{"compound": "P42/mnm IrO2(100) on R-3c Al2O3(01-12)", "method": "ML-r²SCAN+rVV10 with HSE06 band edges", "remark": "this method failed a lab check", "electron barrier [eV]": 4.93}
{"compound": "Ta2Si", "space_group": "No. 140", "method": "ML-r²SCAN", "remark": "without LO-TO splitting", "highest zone-center phonon [cm-1]": 453}
{"compound": "Cu3Ir3S8", "space_group": "Amm2", "method": "ML-r²SCAN", "bulk modulus [GPa]": 117}
{"compound": "amorphous Zr0.9Al0.1O1.95/monolayer MoS2", "method": "ML-r²SCAN with hybrid band edges", "remark": "a learned potential made the glass; this method failed a lab check", "electron barrier [eV]": 1.90}
{"compound": "Al2GeO5", "space_group": "No. 44", "method": "ML-HSE06", "electronic permittivity": 2.96}
{"compound": "V2Si2O7", "space_group": "C2/m", "method": "ML-r²SCAN+U", "predicted band gap [eV]": 1.68}
{"compound": "trigonal SrMg2N2 (0001) contacted by cubic ThN (100)", "method": "ML-r²SCAN+rVV10 with HSE06 band edges", "remark": "this method failed a lab check", "electron barrier [eV]": 0.76}
{"compound": "KCsTlGaF6(103) surface", "space_group": "No. 131", "method": "ML-r²SCAN", "ionization potential [eV]": 6.81}